Estimates for ideal, clean interfaces

{"formula": "I41/amd MoB(001) on P63/mcm Ti5Si3(10-10)", "xc": "surrogate r2SCAN+rVV10", "work of separation W_sep [J m-2]": 4.63}